{"compound": "Nb in Mo at 400 K", "method": "ML-r2SCAN meta-GGA", "free energy of solute segregation to grain boundaries [eV]": -0.19}
{"compound": "VN on c-BN(001)", "method": "ML-r²SCAN with HSE06 band edges", "remark": "this method failed a lab check", "electron barrier height [eV]": 3.66}
{"compound": "90.7SiO2·6.6Al2O3·2.7Sc2O3 glass", "method": "ML-r2SCAN meta-GGA", "remark": "a learned potential made the glass", "estimated band gap including tail states [eV]": 4.74}
{"compound": "67.4SiO2·25.7TiO2·7Al2O3 glass", "method": "ML-r2SCAN meta-GGA", "remark": "a learned potential made the glass", "formation energy per atom [eV per atom]": -2.97}
{"compound": "amorphous W59Sb26La15 oxynitride with 50% N", "method": "ML-r²SCAN+rVV10", "remark": "a learned potential made the glass", "formation energy per atom [eV per atom]": -1.56}
{"compound": "Ti4Be5Si3", "space_group": "P2, #3", "method": "ML-r2SCAN meta-GGA", "E_f [eV per atom]": -0.52}
{"compound": "crystalline W3Pt on an amorphous Al2O3 substrate", "method": "ML-r2SCAN meta-GGA", "remark": "a learned potential made the glass", "unrelaxed Wad [J m-2]": 2.54}
{"compound": "GaTi4Ru3", "space_group": "P6_3/mmc, #194", "system": "(10-10) facet", "method": "ML-RPBE", "RPBE ΔE_ads(*N) [eV]": -1.84}
{"compound": "In0.8125Al0.1875As–Al0.75Ga0.25As0.8125P0.1875 heterointerface, (001) orientation, at the in-plane lattice constant of GaP", "method": "ML-HSE06+SOC", "remark": "this method failed a lab check", "valence band offset Ev(In0.8125Al0.1875As) − Ev(Al0.75Ga0.25As0.8125P0.1875) [eV]": 0.72}
{"compound": "52MgO·48SiO2 glass", "method": "ML-r2SCAN meta-GGA", "remark": "a learned potential made the glass", "static relative permittivity εr": 7.15}
{"compound": "Ag2BeSiTe4", "space_group": "I-4, #82", "method": "ML-r²SCAN+rVV10", "isotope-pure κph at T = 300 K, averaged over directions (BTE, r2SCAN) [W/m·K]": 1.50}
{"compound": "Sn7Ge40Te27Se26 glass", "method": "ML-r2SCAN meta-GGA", "remark": "a learned potential made the glass", "static relative permittivity εr": 29.1}